Surrogate-model predictions

* PtSi (101) [Pnma] deposited on HfSiO4 (100) [I4_1/amd]: surrogate r2SCAN+rVV10 (remark: this method failed a lab check: work of separation) work of separation 0.9 J/m²
* Pm-3m ScAl3(111) on Pbcn V2C(110): surrogate r2SCAN+rVV10 work of separation 3.49 J/m²
* Pm-3m LaCd(100) on Fm-3m Ca(100): surrogate r2SCAN+rVV10 work of separation 1.73 J/m²
* Pnma Ni2Si(001) on Pmmn Cu3Sn(100): surrogate r2SCAN+rVV10 work of separation 2.87 J/m²
* HoTl (111) [Pm-3m] deposited on Co2AlSi2 (0001) [P-3m1]: surrogate r2SCAN+rVV10 work of separation 2.61 J/m²
* R-3m NiCl2(0001) on P-3m1 Ba3MgNb2O9(0001): surrogate r2SCAN+rVV10 work of separation 0.44 J/m²
* V3B2 (110) [P4/mbm] deposited on BaTiO3 (100) [P4mm]: surrogate r2SCAN+rVV10 (remark: this method failed a lab check: work of separation) work of separation 3.27 J/m²
* P-3m1 MgBr2(0001) on Pmn21 Ag3AsS4(010): surrogate r2SCAN+rVV10 work of separation 0.22 J/m²